Machine-learning estimates, not calculations

ML-estimated HSE06 predicts that the Si-on-Al substitution with the In_Al substitutional defect as its nearest neighbour in wurtzite AlN (remark: shallow levels aren't counted) has a ε(+1/-1) referenced to the valence band edge of 5.34 eV. surrogate HSE06 gives lanthanum substituting for gallium next to a Ga_i interstitial in CuAu-type InGaAs2 (an ordered alloy) (remark: shallow levels aren't counted) a E(+3/+1) − E_VBM of 0.26 eV. ML-predicted HSE06 gives a complex of aluminum in place of one magnesium atom and interstitial carbon in MgO [Fm-3m] (remark: shallow levels aren't counted) a ε(0/-1) − E_V of 4.82 eV. surrogate HSE06 predicts that a nearest-neighbor pair of a chromium atom at an interstitial site and tungsten substituting for hafnium in monoclinic HfO2 [P21/c] (remark: shallow levels aren't counted) has a (+6/+5) level measured from the valence band maximum of 0.73 eV.